A fitted model's guesses for known or invented materials (not simulated directly)

With ML-r2SCAN+rVV10, we obtain for the (320) surface plane of Mg2SbAs in Pca21, no. 29 an E_vac − E_VBM of 4.5 eV. With ML-DFT-r2SCAN, we obtain for the (100) surface plane of Rb2BaSiO4 in P21/c, no. 14 an E_vac − E_VBM of 3.6 eV. With ML-DFT-r2SCAN, we obtain for the (11-20) surface plane of samarium chromium nitride (SmCrN3) in R3c, no. 161 (remark: 4f levels left out) an E_vac − E_VBM of 5.3 eV. Calculations on the (10-11) surface plane of RaGeH4 in P-6m2, no. 187 with ML-r2SCAN+rVV10 yield an E_vac − E_VBM of 4.2 eV. Calculations on the (101) surface of Rb2(OH)Br in Pnma with ML-r2SCAN+rVV10 yield an E_vac − E_VBM of 4.7 eV. Calculations on the (110) surface of LiGaO2 in P41212 with ML-DFT-r2SCAN yield an E_vac − E_VBM of 6.2 eV. Calculations on the (001) surface plane of BaSbSe2S in P21/c, no. 14 with ML-DFT-r2SCAN yield an E_vac − E_VBM of 4.7 eV. Calculations on the (112) surface plane of La2ZrTi3MnO11 in P21/c, no. 14 with ML-r2SCAN+rVV10 yield an E_vac − E_VBM of 3.7 eV. With ML-r2SCAN+rVV10, we obtain for the (11-20) surface of Zn2GeO4 in R-3 an E_vac − E_VBM of 7.2 eV. With ML-r2SCAN+rVV10, we obtain for the (112) surface plane of cesium strontium calcium bromide (Cs2SrCaBr6) in Cmcm, no. 63 an E_vac − E_VBM of 6.5 eV. With ML-DFT-r2SCAN, we obtain for the (130) surface of WO3 in Imm2 an E_vac − E_VBM of 8.2 eV. With ML-DFT-r2SCAN, we obtain for the (010) surface plane of barium titanium oxide (BaTi2O4) in Cm, no. 8 an E_vac − E_VBM of 2.4 eV. With ML-r2SCAN+U+rVV10, we obtain for the (2-21) surface plane of V3W(PO4)6 in P1, no. 1 an E_vac − E_VBM of 7.5 eV. Calculations on the (100) surface plane of silver calcium fluoride (AgCaF5) in C2/c, no. 15 with ML-DFT-r2SCAN yield an E_vac − E_VBM of 8.6 eV. Calculations on the (100) surface plane of lanthanum indium fluoride (LaInF6) in Pmn21, no. 31 with ML-DFT-r2SCAN yield an E_vac − E_VBM of 9.4 eV. With ML-DFT-r2SCAN, we obtain for the (100) surface plane of barium palladium oxide (Ba2PdO3) in C2/c, no. 15 an E_vac − E_VBM of 2.3 eV.